Properties predicted by machine learning.

We ran ML-r²SCAN+rVV10 on the (001) surface of Y4SbPSe2 (P2/m) and found that its surface formation energy is 1.23 J/m2.
When a missing P atom (v(P)) in CdSiAsP (Cc) is calculated with ML-r²SCAN+rVV10 with HSE06 band edges (remark: further charges may be stable), the acceptor ionization energy (0/-) is 0.74 eV.
We ran ML-r²SCAN on the (102) surface of Pb2Si2S6 (P21/c) and found that its surface formation energy is 0.19 J/m2.
When the In0.3125Ga0.6875P/ZnS0.625Se0.0625Te0.3125 heterojunction, coherently strained to (110)-oriented ZnSe is calculated with ML-HSE06 with spin–orbit coupling (remark: this method failed a lab check), the conduction band step from the first layer to the second layer is -0.03 eV.
When SrTbGaZrO6 (P21) is calculated with ML-HSEsol, the heat of formation is -3.21 eV atom⁻¹.
We ran ML-r²SCAN on a-Nb–Si–P–O (18.1 at.% Nb, 7.7 at.% Si, 3.9 at.% P and 70.3 at.% O) (remark: a learned potential made the glass) and found that its zero-frequency dielectric constant is 12.7.
When the (110) surface of Bi2TiO5 (Cmc21) (from the bulk band edges) is calculated with ML-r²SCAN, the IP is 5.56 eV.
We ran ML-r²SCAN on a-TiNbN (atomic ratio Ti:Nb:N = 38:27:35) (remark: a learned potential made the glass) and found that its density is 6.08 g/cm^3.